Compound, Symmetry, Case, Method, Remark, Result
Au4CuMg5, P4/mmm, (103) slab, ML-DFT (r2SCAN), -, work function 3.99 eV
IrSc2BiO8, Cmmm, -, ML-DFT (r2SCAN), -, shear modulus 80 GPa
BaKB2As2PO12, R3, -, ML-DFT (r2SCAN), -, predicted band gap 4.98 eV
bilayer PtAsHO3, -, -, ML-r²SCAN+rVV10, this method failed a lab check, work of separation 0.397 J/m²
Sn2AuPd4Ca, R-3m, -, ML-DFT (r2SCAN), -, predicted band gap 0.00 eV
AlMgYCa, F-43m, "pair of Mg_Al and Al_Mg antisite defects, charge: 0", ML-DFT (r2SCAN), -, energy to exchange two nearby atoms 0.12 eV
HfGaGePt6, Pm, (210) slab, ML-DFT (r2SCAN), -, work function 4.92 eV
BeMg4S5, R3m, -, ML-r²SCAN+rVV10, -, mean lattice thermal conductivity with one isotope of each element at 300 K by the Boltzmann equation in r2SCAN 16.8 W/(m K)